According to ML-DFT (r2SCAN), a neutral vacancy on the Al sublattice (V(Al)) in CaY5Al2 (space group I4/mmm, #139) (Al-rich) has a ΔEf of 2.1 eV.
At the ML-DFT (r2SCAN) level, non-crystalline B14Fe74Nb12 (remark: a learned potential made the glass; the modulus is about 15% above a fully relaxed glass's) shows a tensile modulus of 155 GPa.
At the ML-r²SCAN, quasi-harmonic to first order level, magnesium thiogallate (MgGa2S4) (space group I-4, #82) shows an average linear CTE at 300 K (r2SCAN) of 7 ppm/K.
According to ML-r²SCAN+U, K15Am3MoAsO22 (space group Cmcm, #63) (300 K) has an isotopically pure κph of 1.2 W m-1 K-1.